Learned estimates of DFT results (not calculations).

MgS (Fm-3m, cubic), carbon interstitial defect (C_{i}) by an ML model of the study of a defect (r²SCAN, against HSE06's band edges, with one trapped carrier's self-interaction removed) (remark: further charges may be stable) → defect formation energy (DFE) with E_F at the center of the band gap, under defect-favoring growth conditions 5.06 eV